V-Cr-Mn compound V5CrMn6 in No. 71; ML-DFT (r2SCAN); imaginary part of the interband dielectric function at 2 eV 17
Os2HfIn in Fm-3m; ML-DFT (r2SCAN); DOS at EF 0.9 per eV per atom
Ca-Pd compound CaPd7 in No. 225; ML-DFT (r2SCAN); volume-specific absorption cross-section σ_abs/V of a small sphere in H₂O (700–1350 nm) 4.1 μm²/μm³
sodium neptunium telluride (Na2NpTe3) in No. 217; ML-r²SCAN+rVV10; E-modulus 36 GPa
palladium chromium fluoride (PdCr2F8) in No. 121; ML-r²SCAN+U; DOS effective mass md* of the conduction band 8 m₀
Na3Tb(CO3)3 in No. 40; ML-DFT (r2SCAN); phonon free energy Fph(50 K) 96 meV/atom
Hg5(AsO4)2(SO4)S in No. 6; ML-r²SCAN shifted to the HSE06 gap; estimated energy difference ΔE (absorption onset minus band gap) 0.79 eV
ruthenium zinc gallium silicide (RuZn2GaSi) in No. 107; ML-DFT (r2SCAN); C33 229 GPa